Predictions of a model fitted to DFT (not simulated directly)

[ML-DFT-r2SCAN] tetragonal Pt9Al2Te (No. 123): bulk modulus = 219 GPa
[ML-DFT-r2SCAN] cubic Ti20Tl2Sn2Sb3 (No. 200): bulk modulus = 116 GPa
[ML-DFT-r2SCAN] monoclinic Sc2CoSr3 (No. 8): bulk modulus = 19.7 GPa
[ML-DFT-r2SCAN] monoclinic VCr2Pd8 (No. 12): bulk modulus = 166 GPa
[ML-r2SCAN+D4] triclinic Ga3BrSSe3 (No. 1): bulk modulus = 27.0 GPa
[ML-r2SCAN+rVV10] Hf2ZrNi4Sb4 (I-42m): bulk modulus = 125 GPa
[ML-r2SCAN+rVV10] monoclinic Na2Ga2SnS6 (No. 9): bulk modulus = 27.4 GPa
[ML-DFT-r2SCAN] triclinic Y3Ag2Ru4 (No. 2): bulk modulus = 130 GPa
[ML-DFT-r2SCAN] hexagonal VMnSn (No. 189): bulk modulus = 80 GPa
[ML-DFT-r2SCAN] trigonal Sr3MnTa2O9 (No. 164): bulk modulus = 153 GPa
[ML-DFT-r2SCAN] orthorhombic Li3AlP2 (No. 72): bulk modulus = 45.2 GPa
[ML-DFT-r2SCAN] monoclinic NaYCl4 (No. 13): bulk modulus = 21.3 GPa